These calculated values have been blurred a little, so none is exact

According to approximate HSE06, a complex of C in place of one O atom and a C atom occupying an O site in α-Al2O3 (remark: a level of C_O–C_O may be missing) has a ε(-1/-2) − E_V of 5.15 eV.